Predictions of a model fitted to DFT for possibly hypothetical materials (not calculations)

Q: What does ML-r2SCAN+rVV10 with HSE06 band edges give for the Tl(0001)/BiOCl monolayer contact (remark: this method failed a lab check)?
A: The electron barrier is -0.4 eV.

Q: What does ML-r²SCAN give for ordered BaIn0.25Ga0.75 in Pmm2?
A: The predicted band gap is 0.0 eV.

Q: What does ML-r2SCAN+rVV10 give for Al0.5Si0.34La0.16O1.67 glass (remark: a learned potential made the glass)?
A: The formation energy is -3.2 eV/atom.

Task: estimate the ML-r2SCAN+rVV10 result for a film of HfN(100) on InP(110), coincidence cell 3 (remark: this method failed a lab check).
Answer: work of separation 1.5 J/m²